ML-r2SCAN with HSE06 band edges gives Lu5Si3 on GaAs(001) (remark: this method failed a lab check) an electron barrier of 0.29 eV.
ML-r2SCAN with HSE06 band edges predicts that Li on GaN(10-10) (remark: this method failed a lab check) has an electron barrier of 1.01 eV.
ML-r2SCAN with HSE06 band edges gives PtGe on top of AlGaN2(000-1) (remark: this method failed a lab check) an electron barrier of 2.16 eV.
ML-r2SCAN with HSE06 band edges predicts that VIr3 on AlGaAs2(110) (remark: this method failed a lab check) has an electron barrier of 0.79 eV.